Q: What does ML-r2SCAN give for PdHf7O16 (Cc)?
A: The position of the strongest infrared absorption band is 426 1/cm.

Task: estimate the ML-r2SCAN result for Sr₄P₂O (I4/mmm).
Answer: position of the strongest infrared absorption band 261 1/cm

Q: What does ML-r2SCAN+rVV10 and r2SCAN give for In2Te2Se (R3m)?
A: The position of the strongest infrared absorption band is 155 1/cm.

Q: What does ML-r2SCAN+U and HSE06 give for Cd₈SiGe₃Te₄O₂₄ (P1̄)?
A: The position of the strongest infrared absorption band is 641 1/cm.

Task: estimate the ML-r2SCAN+U and HSE06 result for Li2CuSbSe4 (I-42m).
Answer: position of the strongest infrared absorption band 312 1/cm

Q: What does ML-r2SCAN give for Sn₂TiO₆ (P4̄2₁m)?
A: The position of the strongest infrared absorption band is 319 1/cm.

Task: estimate the ML-r2SCAN result for La3Bi5HfO14 (P321).
Answer: position of the strongest infrared absorption band 264 1/cm

Task: estimate the ML-r2SCAN and HSE06 result for YO₃H₃ (P6₃/m).
Answer: position of the strongest infrared absorption band 287 1/cm

Q: What does ML-r2SCAN and HSE06 give for V₂Cu₂O₇ (C2/c)?
A: The position of the strongest infrared absorption band is 731 1/cm.

Q: What does ML-r2SCAN give for B10As4SeO21 (I222)?
A: The position of the strongest infrared absorption band is 1197 1/cm.

Task: estimate the ML-r2SCAN+rVV10 and r2SCAN result for Cd₂Li₃Cl₇ (I4/mmm).
Answer: position of the strongest infrared absorption band 205 1/cm

Q: What does ML-r2SCAN+rVV10 and r2SCAN give for Al₂BaS₄ (Cccm)?
A: The position of the strongest infrared absorption band is 402 1/cm.

Q: What does ML-r2SCAN give for Hf₇Ba₂O₁₆ (R3̄)?
A: The position of the strongest infrared absorption band is 297 1/cm.

Q: What does ML-r2SCAN give for K2CdCl2F2 (I4/mmm)?
A: The position of the strongest infrared absorption band is 279 1/cm.

Q: What does ML-r2SCAN give for SrTm2ZnO5 (Pnma)?
A: The position of the strongest infrared absorption band is 256 1/cm.

Task: estimate the ML-r2SCAN result for HgMg₅S₆ (C2/c).
Answer: position of the strongest infrared absorption band 223 1/cm

Q: What does ML-r2SCAN give for HgSeO₄F (P1̄)?
A: The position of the strongest infrared absorption band is 816 1/cm.

Task: estimate the ML-r2SCAN result for Ca4Nb6O19 (P-1).
Answer: position of the strongest infrared absorption band 339 1/cm

Q: What does ML-r2SCAN+U and HSE06 give for CoB₂O₄ (Fd3̄m)?
A: The position of the strongest infrared absorption band is 882 1/cm.

Task: estimate the ML-r2SCAN result for Zn₂NaRb₃F₈ (P3̄m1).
Answer: position of the strongest infrared absorption band 492 1/cm

Task: estimate the ML-r2SCAN+U and HSE06 result for GeIn₂O₆ (P1̄).
Answer: position of the strongest infrared absorption band 528 1/cm

Task: estimate the ML-r2SCAN and HSE06 result for MnSiN₂ (Pna2₁).
Answer: position of the strongest infrared absorption band 807 1/cm

Task: estimate the ML-r2SCAN+rVV10 and PBEsol+U result for Mg4MnTe5 (I-4).
Answer: position of the strongest infrared absorption band 239 1/cm

Q: What does ML-r2SCAN+rVV10 and r2SCAN give for YbBr₂ (P3̄m1)?
A: The position of the strongest infrared absorption band is 127 1/cm.

Q: What does ML-r2SCAN give for MgFeC₂O₆ (P1̄)?
A: The position of the strongest infrared absorption band is 1451 1/cm.

Q: What does ML-r2SCAN give for TaCa₂N₃ (Cmc2₁)?
A: The position of the strongest infrared absorption band is 652 1/cm.

Q: What does ML-r2SCAN+rVV10 and r2SCAN give for CdC2O2N2F6Cl2 (P-1)?
A: The position of the strongest infrared absorption band is 1812 1/cm.

Task: estimate the ML-r2SCAN+U and HSE06 result for CrRbO₂ (R3̄m).
Answer: position of the strongest infrared absorption band 407 1/cm

Task: estimate the ML-r2SCAN result for Cs2Zn(SeO3)2 (R-3m).
Answer: position of the strongest infrared absorption band 670 1/cm

Task: estimate the ML-r2SCAN+U and HSE06 result for Mn₂ZnNa₉O₃F₉ (R3m).
Answer: position of the strongest infrared absorption band 360 1/cm

Task: estimate the ML-r2SCAN+U and PBEsol+U result for NaCrSe₂O₆ (P3).
Answer: position of the strongest infrared absorption band 640 1/cm

Q: What does ML-r2SCAN and HSE06 give for KSbF₇ (Imma)?
A: The position of the strongest infrared absorption band is 610 1/cm.